Values estimated by a neural network for real and hypothetical materials:

When S₅KBi₂ (P-6m2, #187) is calculated with ML-r2SCAN+rVV10, the E_f is -0.48 eV/atom.

We ran ML-r2SCAN on Ag₁₀V₁₈Mn₃Sb₈ (P-62m, #189) and found that its E_f is -0.07 eV/atom.